These calculated values have been blurred a little, so none is exact

- monoclinic ZrO2 (P21/c), oxygen interstitial beside an oxygen atom at an interstitial site: approximate HSE06 (remark: O_i–O_i(0) is lower with its parts further apart) +1/0 ionization level above the VBM 1.28 eV
- monoclinic HfO2 (P21/c), one Zr atom in place of a host Hf atom in the first coordination shell of one Sr atom in place of a host Hf atom: approximate HSE06 (remark: the host may rearrange around Sr_Hf–Zr_Hf(+2); the host may rearrange around Sr_Hf–Zr_Hf(+1)) +2/+1 level, VBM-referenced 0.26 eV
- diamond cubic Si (Fd-3m), complex of Ga substituting for Si and a Pt atom occupying a Si site: approximate HSE06 position of the +1/0 level above the VBM 0.49 eV
- hexagonal GaN, complex of lithium on the gallium site and magnesium substituting for gallium: approximate HSE06 (remark: the host may rearrange around Li_Ga–Mg_Ga(+1); the host may rearrange around Li_Ga–Mg_Ga(0)) ε(+1/0) above the valence band maximum 0.31 eV
- 3C-SiC, C at a Si site paired with C on the Si site: approximate HSE06 binding energy (attraction positive) for C_Si(0) + C_Si(0) + h⁺ → C_Si–C_Si(+1) 0.71 eV